Machine-learning estimates, not calculations

compound & space group & system & theory & remark & result \\
\hline
antiferrodistortive SrTiO3 & - & C on O's site next to interstitial C & ML-estimated HSE06 & shallow levels aren't counted & E(+1/0) − E_VBM 2.72 eV \\
α-quartz SiO2 & - & interstitial sodium beside the oxygen vacancy & ML-predicted HSE06 & shallow levels aren't counted & transition level above valence band (+1/0) 6.03 eV \\
monoclinic HfO2 & - & nearest-neighbor pair of an extra, interstitial potassium atom and substitutional lutetium on the hafnium sublattice & estimated HSE06 & shallow levels aren't counted & transition level above valence band (0/-2) 5.68 eV \\
ceria (CeO2) & Fm-3m & F substituting for O paired with an O vacancy & surrogate HSE06 & shallow levels aren't counted & transition level for +3/+2 relative to the VBM 2.75 eV \\
zinc-blende GaAs & - & nearest-neighbor pair of an extra, interstitial iron atom and tin on the gallium site & estimated HSE06 & shallow levels aren't counted & transition level for +2/+1 relative to the VBM 0.38 eV \\
bixbyite In2O3 & - & first-neighbour pair formed by Be at a site normally held by In and one Zr atom in place of a host In atom & ML-HSE06 & shallow levels aren't counted & transition level above valence band (+1/0) 0.82 eV \\
bulk 2H-MoS2 & - & 1NN complex of Zn occupying one Mo site with substitutional Sc on the Mo site & estimated HSE06 & shallow levels aren't counted & ε(-1/-2) − E_V 0.57 eV \\
wurtzite GaN & - & Y_Ga-C_i pair & ML-estimated HSE06 & shallow levels aren't counted & transition level above valence band (+2/+1) 1.18 eV \\